Estimates for ideal, clean interfaces

| crystal | theory | remark | work of separation [J m-2] |
|---|---|---|---|
| BeO(0001)A/Te2O5(100) interface | ML-estimated r2SCAN+rVV10 | - | 2.19 |
| R-3 BaSnF6(10-10) on Fm-3m KI(100) | ML-estimated r2SCAN+rVV10 | - | 0.29 |
| Ta2C(0001)/ZrRh3(111) interface | ML-estimated r2SCAN+rVV10 | - | 5.46 |
| Y2C(0001)/SrO(100) interface | ML-estimated r2SCAN+rVV10 | this method failed a lab check: work of separation | 0.47 |
| Fm-3m ScSb(100) on Fm-3m Cu(110) | ML-estimated r2SCAN+rVV10 | - | 1.84 |
| C2/c LuNbO4(010) on Fd-3m Si(111) | ML-estimated r2SCAN+rVV10 | - | 1.17 |
| Ta2AlC(0001)/cubic C(111) interface | ML-estimated r2SCAN+rVV10 | this method failed a lab check: work of separation | 6.42 |
| NaF(100)/TaRuSb(110) interface | ML-estimated r2SCAN+rVV10 | - | 0.73 |
| RbLuSe2(10-14)/CsAu(110) interface | ML-estimated r2SCAN+rVV10 | - | 0.42 |
| InTe(111)/NbRu(101) interface | ML-estimated r2SCAN+rVV10 | - | 2.22 |
| Zr3Te(100)/SrAg5(10-10) interface | ML-estimated r2SCAN+rVV10 | - | 2.02 |
| SrSi6N8(010)/ZrS2(0001) interface | ML-estimated r2SCAN+rVV10 | - | 0.35 |